# ML estimates for known or invented materials

Crystal & Space group & System & Theory & Ionisation energy [eV] \\
\hline
Sb2O5 & P21 & (102) surface, from the bulk band edges & ML-DFT-HSE06 & 8.90 \\